Estimates, from a fitted model

For each compound: ML-estimated thermal conductivity [W/(m K)]; ML-estimated melting temperature [K]
Ca₅P₃ = 3.08 1800
LaCO₃ = 2.26 1600
MgSiN2Yb0.0194Eu0.0006O0.03 = 19.0 2100
Te₅H₅N₂O₃F₃ = 0.99 480
Gd6Zn2Sb3Br13 = 0.86 1100
AgPS2 = 0.72 820
Sc₀.₉₄Yb₀.₀₆BO₃ = 15.4 2000
Fe₁.₉Ba₀.₁GeO₄ = 3.29 1600
KScAs₂O₇ = 2.71 1400
MgNiZr (space group F-43m, no. 216) = 13.7 1300
Ca₃Ni₆Sb₄ = 19.2 1400
AgLu(SO₄)₂ = 1.55 1100
Ba₃As₂ = 0.89 1600
CdIn₄As₄S (space group R3m, no. 160) = 5.0 1200
LuCuAgTe2 = 0.85 1300
Mn₃Te₆Ge₂ = 1.60 960